Output of a DFT surrogate for real and hypothetical materials:

crystal, method, remark, interfacial work of separation [J/m^2]
P4/mmm Sr₂Nb₅O₉(001)/F4̄3m AlP(100) interface, ML-r2SCAN+rVV10, this method failed a lab check, 1.51
Fm3̄m Al(111)/Pbcn MgTe₂O₅(001) interface, ML-r2SCAN+rVV10, this method failed a lab check, 1.15
P2₁/c As₂Se₃(010)/P3̄m1 Sm₂O₂S(011̄1) interface, ML-r2SCAN+rVV10, this method failed a lab check, 0.38
P4₂/mnm GeO₂(100)/Fm3̄m Cs₂ZrCl₆(110) interface, ML-r2SCAN+rVV10, this method failed a lab check, 0.27
Pm-3m Ni3Si(111) on Pmc21 AlInN2(100) [wurtzite (11-20)], ML-r2SCAN+rVV10, this method failed a lab check, 2.55
I4₁/amd MoB(001)/F4̄3m SiGe(110) interface, ML-r2SCAN+rVV10, this method failed a lab check, 2.59
R3̄m MgAl₂Se₄(0001)/C2/c Ta₂O₅(100) interface, ML-r2SCAN+rVV10, this method failed a lab check, 0.27
P6̄m2 MoP(0001)/C2/m BaBiO₃(101̄) interface, ML-r2SCAN+rVV10, this method failed a lab check, 3.77